These calculated values have been blurred a little, so none is exact.

Approximate r2SCAN+rVV10 | ZnAl$_2$S$_4$(111) on a SrIn$_2$P$_2$(0001) substrate | interfacial work of separation | 1.26 J/m2
Entry for an interstitial copper atom at the interface of In$_{0.5}$Ga$_{0.5}$As grown on (001)-oriented InP (2D concentration of 1.43×10¹⁴ atoms per cm²): approximate DFT (r2SCAN) impurity transfer energy from bulk InP to bulk In$_{0.5}$Ga$_{0.5}$As = about -0.12 eV.
The approximate DFT (r2SCAN) number for the ΔE$_{seg}$ (bulk Ge → interface) of Se in place of Ge or Si at the interface of Ge on Si(110) (0.8×10¹⁴ per cm²) is about 0.1 eV.
The approximate hybrid DFT (HSE06) value of the energy at the top of the highest solute-atom jump for migration of the Te$_\text{As}$–V$_\text{As}$ pair in AlAs (aluminum arsenide) (2+ charge state) (remark: The guest and the vacancy have formal charges of one sign, so they may repel, and be kept together only by the definition) is 2.8 eV.
When P for Si in plane 3 (site 1, with 2 Ge and 2 Si as neighbours) at a contact of amorphous Ti0.50(Si,Ge)0.50 on Si0.5Ge0.5, sample 9 is treated with approximate r2SCAN (VASP, relaxed), the electron SBH shift is -0.4 eV.
Note on Se substituting for Ge in atomic layer 1 (site 7, coordinated by 3 Ti, 2 Ge and 1 Si) in wide sample 3 of the interface between Si$_{0.5}$Ge$_{0.5}$ and amorphous Ti$_{0.50}$(Si,Ge)0.50: electron SBH shift with approximate r2SCAN (Ansatz, on VASP's structure) is about -0.13 eV.
The predicted barrier height for holes going from BiI$_3$ to Sb$_2$Te$_2$Se for Sb2Te2Se on BiI3 (remark: this method failed a lab check: barrier for holes), using approximate r2SCAN+rVV10 with HSE06 band edges, is -1.5 eV.
Method: approximate hybrid DFT (HSE06); property: pair binding energy for neutral defects (positive if bound); structure: a complex of substitutional Mg on the Zn site and substitutional N on the O site in ZnO (zinc oxide); value: -0.5 eV.
Going by approximate HSE06 + SOC, the barrier height for holes going from Al$_{0.875}$Ga$_{0.125}$As$_{0.0625}$Sb$_{0.9375}$ to In$_{0.9375}$Al$_{0.0625}$As$_{0.875}$Sb$_{0.125}$ for the Al$_{0.875}$Ga$_{0.125}$As$_{0.0625}$Sb$_{0.9375}$/In$_{0.9375}$Al$_{0.0625}$As$_{0.875}$Sb$_{0.125}$ heterojunction, pseudomorphic on GaSb(001) should be about 0.13 eV.
Note that the approximate DFT (r2SCAN) site energy w.r.t. the main interface site (substitutional, bulk-like Si) for Pb in place of Ge or Si at the interface of Si on Si0.75Ge0.25(001) (1.66×10¹⁴ per cm²) (remark: the alloy is an ordered stand-in) is about 0.02 eV.
